| compound | space group | system | theory | phonon frequency below which 50% of the heat is carried [1/cm] |
|---|---|---|---|---|
| RbNF6 | R-3 | at 300 K | ML-DFT-r2SCAN | 42.4 |
| NaO₂V | C2/m, #12 | at a temperature of 300 K | ML-r2SCAN+U | 138 |
| Ge₂N₆Sr₅ | C2/c, #15 | at a temperature of 300 K | ML-DFT-r2SCAN | 75.9 |
| Ca3In2Ag2P4 | P-3m1 | at 300 K | ML-DFT-r2SCAN | 47.1 |